Rough figures, taken from calculations and perturbed at random

Crystal & Symmetry & System & Functional & Remark & Result \\
\hline
orthorhombic Si2N2O & - & nearest-neighbor pair of interstitial hydrogen and phosphorus in place of one silicon atom & approximate HSE06 & - & defect-pair binding energy for P_Si(-1) + H_i(-1) → P_Si–H_i(-2) 0.08 eV \\
monoclinic ZrO2 & - & Zr monovacancy next to substitutional Ti on the Zr site & approximate HSE06 & the host may rearrange around Ti_Zr–v_Zr(0); Ti_Zr–v_Zr can rearrange into a lower defect; the host may rearrange around v_Zr(0); v_Zr can rearrange into a lower defect & binding energy of the neutral pair 0.31 eV \\
2H-WSe2 & - & Mo_W-V_W pair & approximate HSE06 & - & energy gain upon Mo_W(0) + v_W(-2) → Mo_W–v_W(-2) -0.12 eV \\
diamond cubic Si & Fd-3m & Au on Si's site next to P on Si's site & approximate HSE06 & - & pair binding energy (Au_Si(-1) + P_Si(+1) + e⁻ → Au_Si–P_Si(-1)) 1.49 eV \\
InGaZnO4 & P2/m & Li on Zn's site next to Mg on Zn's site, an ordered alloy & approximate HSE06 & - & energy gain upon Li_Zn(+1) + Mg_Zn(0) → Li_Zn–Mg_Zn(+1) 0.75 eV \\
wurtzite ZnO & - & Ag in place of one Zn atom paired with substitutional Na on the Zn sublattice & approximate HSE06 & a level of Na_Zn may be missing & stabilization energy of the pair in Ag_Zn(-1) + Na_Zn(-1) → Ag_Zn–Na_Zn(-2) -0.21 eV \\
fluorite CaF2 & - & La-on-Ca substitution as a nearest neighbour of substitutional Y on the Ca site & approximate HSE06 & - & binding energy (positive if they attract) (Fermi level at mid-gap) -0.53 eV \\
rhombohedral LaAlO3 & - & N on O's site next to a vacancy of O & approximate HSE06 & N_O–v_O(+6) may not be converged & binding energy (Fermi level at the valence band's top) -0.32 eV \\
HfZrO4 & Pc & Y_Hf substitutional defect as a nearest neighbour of the Sr_Hf substitutional defect, an ordered alloy & approximate HSE06 & - & neutral-state association energy 0.38 eV \\
bulk hexagonal BN & - & Si in place of one B atom beside a N_B substitution & approximate HSE06 & the host may rearrange around N_B–Si_B(0) & binding energy (positive if they attract) (between neutral defects) 0.58 eV \\
4H-SiC & - & arsenic on the silicon site beside an aluminum atom occupying a silicon site & approximate HSE06 & - & binding energy for E_F pinned at the conduction band's bottom 0.51 eV \\
zinc-blende GaAs & - & Mg_Ga-Zn_Ga complex & approximate HSE06 & - & complex binding energy with E_F at mid-gap -0.22 eV \\
α-GaN & - & S replacing a N atom paired with a missing Ga atom & approximate HSE06 & S_N–v_Ga can rearrange into a lower defect & equilibrium binding energy at the valence band's top 1.17 eV \\
cubic Y2O3 & Ia-3 & O vacancy paired with the O vacancy & approximate HSE06 & - & charge-neutral pair binding energy 0.28 eV \\
baddeleyite-type HfO2 & - & Sr in place of one Hf atom beside Nb substituting for Hf & approximate HSE06 & - & binding energy (positive if they attract) (Fermi level at mid-gap) 0.76 eV \\
β-Ga2O3 & - & Si substituting for Ga and Li substituting for Ga side by side & approximate HSE06 & - & energy gain upon Li_Ga(0) + Si_Ga(+1) → Li_Ga–Si_Ga(+1) 0.31 eV \\
alpha-Al2O3 & R-3c & complex of F at an O site and F on the O site & approximate HSE06 & - & binding energy of the pair in charge state 0 1.43 eV \\
alpha-quartz SiO2 & P3221 & 1NN complex of Al substituting for Si with the Sn_Si substitutional defect & approximate HSE06 & - & stabilization energy of the pair in Al_Si(-1) + Sn_Si(0) → Al_Si–Sn_Si(-1) 0.08 eV \\
alpha-SnO & P4/nmm & vacancy of Sn next to a vacancy of Sn & approximate HSE06 & the host may rearrange around v_Sn–v_Sn(-2) & E_B (neutral) 0.56 eV \\
zinc-blende SiGe & F-43m & C_Si-V_Ge complex, an ordered alloy & approximate HSE06 & C_Si–v_Ge(0) can rearrange into a lower defect; C_Si(0) can rearrange into a lower defect; v_Ge(0) can rearrange into a lower defect & binding energy (attraction positive) for C_Si(0) + v_Ge(0) → C_Si–v_Ge(0) 0.57 eV \\
rutile GeO2 & P42/mnm & extra H atom between lattice sites adjacent to an empty Ge lattice site & approximate HSE06 & the host may rearrange around v_Ge–H_i(+1); v_Ge–H_i can rearrange into a lower defect; v_Ge(0) can rearrange into a lower defect; the host may rearrange around v_Ge(0); v_Ge can rearrange into a lower defect & binding energy of the pair in charge state +1 1.62 eV \\
2H-MoS2 & - & O substituting for S next to one N atom in place of a host S atom & approximate HSE06 & N_S–O_S(0) has its parts in two layers & E_B (neutral) -0.22 eV \\
germanium & - & Al-on-Ge substitution paired with the F interstitial at nearest-neighbour distance & approximate HSE06 & - & energy gain upon Al_Ge(-1) + F_i(-1) → Al_Ge–F_i(-2) 0.56 eV \\
diamond & - & Al atom occupying a C site next to substitutional O on the C sublattice & approximate HSE06 & - & binding energy of the neutral pair 5.64 eV \\
bixbyite In2O3 & - & Al on In's site next to interstitial H & approximate HSE06 & - & binding energy for all-neutral constituents 0.1 eV \\
hexagonal La2O3 & P-3m1 & Sr occupying one La site directly beside a single Zr atom replacing La & approximate HSE06 & a level of Zr_La(0) may be missing & charge-neutral pair binding energy 4.37 eV \\
wurtzite AlN & - & Hf_Al-Ti_Al complex & approximate HSE06 & - & binding energy (positive if they attract) (Hf_Al(0) + Ti_Al(-1) → Hf_Al–Ti_Al(-1)) 0.72 eV \\
zinc-blende InP & - & P on the In site next to substitutional Se on the P sublattice & approximate HSE06 & - & fixed-charge binding energy for P_In(+1) + Se_P(+1) → P_In–Se_P(+2) -0.05 eV \\